Machine-learning estimates, not calculations

Pd2Si(11-21) [P-62m]/Fe(110) [Im-3m] stack by ML-predicted r2SCAN+rVV10 => interfacial work of separation 3.8 J m⁻²
AlInP2(100) [P-4m2] [zincblende (110)]/ZrMo2O8(001) [C2/c] stack by ML-predicted r2SCAN+rVV10 => interfacial work of separation 0.8 J m⁻²
P6/mmm TaB2(10-11) on P6/mmm YGa2(10-11) by ML-predicted r2SCAN+rVV10 => interfacial work of separation 2.2 J m⁻²
ZnAs(010) [Pbca]/BaZnF4(110) [Cmc21] stack by ML-predicted r2SCAN+rVV10 => interfacial work of separation 0.6 J m⁻²
HgCdO2(100) [C2/m]/GeS(100) [Pnma] stack by ML-predicted r2SCAN+rVV10 => interfacial work of separation 0.6 J m⁻²
NaF(100) [Fm-3m]/Y6WO12(11-20) [R-3] stack by ML-predicted r2SCAN+rVV10 => interfacial work of separation 0.6 J m⁻²
Im-3m Mo(100) on P42/mnm RuIn3(001) by ML-predicted r2SCAN+rVV10 (remark: this method failed a lab check: work of separation) => interfacial work of separation 3 J m⁻²
W2C(010) [Pbcn]/SbI3(01-12) [R-3] stack by ML-predicted r2SCAN+rVV10 (remark: this method failed a lab check: work of separation) => interfacial work of separation 2.4 J m⁻²
Fm-3m Co2FeAl(111) on Cmcm Y3Ge4(001) by ML-predicted r2SCAN+rVV10 => interfacial work of separation 3.3 J m⁻²
Hf2Ge(101) [I4/mcm]/Ba2ZnN2(110) [I4/mmm] stack by ML-predicted r2SCAN+rVV10 (remark: this method failed a lab check: work of separation) => interfacial work of separation 2 J m⁻²
Pm-3m YZn(111) on Fm-3m VN(100) by ML-predicted r2SCAN+rVV10 => interfacial work of separation 2 J m⁻²